# Approximate values from a learned model for possibly hypothetical materials

Within ML-r2SCAN+rVV10, amorphous Al45Hf38Ta10Zr7 oxide (remark: a learned potential made the glass) is found to have a Young's modulus of 146 GPa.